monolayer antimonene on Bi(01-12); ML-r2SCAN+rVV10 with HSE06 band edges (remark: this method failed a lab check); Schottky barrier to the conduction band: 0.72 eV